Surrogate-model predictions

formula & theory & remark & W_sep [J m-2] \\
\hline
LiBr(110)/K2Se(111) junction & ML-predicted r2SCAN+rVV10 & - & 0.19 \\
YI3(0001)/LiBr(100) junction & ML-predicted r2SCAN+rVV10 & - & 0.18 \\
WN(0001)/LiAlGe(110) junction & ML-predicted r2SCAN+rVV10 & this method failed a lab check: work of separation & 3.44 \\
PtSn(10-11)/PtGe(001) junction & ML-predicted r2SCAN+rVV10 & - & 2.3 \\
MoSi2(101)–RuAl(110) interface & ML-predicted r2SCAN+rVV10 & this method has passed no lab check, and failed one on pairs that react & 4 \\
Cs2Se3(110)/LaNbO4(22-1) junction & ML-predicted r2SCAN+rVV10 & - & 0.62 \\
R-3m MoB2(10-14) on Cmc21 MoP2(111) & ML-predicted r2SCAN+rVV10 & - & 2.78 \\
Im-3m W(100) on I41/a AgTcO4(001) & ML-predicted r2SCAN+rVV10 & this method failed a lab check: work of separation & 3.45 \\
AuSn(10-10)/SrSn2As2(0001) junction & ML-predicted r2SCAN+rVV10 & - & 0.63 \\
Mg2Sn(111)/hexagonal CdSe(10-10) junction & ML-predicted r2SCAN+rVV10 & - & 0.7 \\
NbIr3(110)/MgAg(110) junction & ML-predicted r2SCAN+rVV10 & - & 3.8 \\
Fd-3m YPt2(100) on P-3m1 Sm2O2S(01-11) & ML-predicted r2SCAN+rVV10 & this method failed a lab check: work of separation & 1.54 \\
CdTe(110)/cubic CdS(110) junction & ML-predicted r2SCAN+rVV10 & - & 0.3 \\
AlAs(110)/KO(110) junction & ML-predicted r2SCAN+rVV10 & - & 0.8 \\
Hf5Si3(10-10)/Nb2GaC(0001) junction & ML-predicted r2SCAN+rVV10 & - & 4.73 \\
Fm-3m Al(110) on Fd-3m LaRu2(100) & ML-predicted r2SCAN+rVV10 & - & 3.76 \\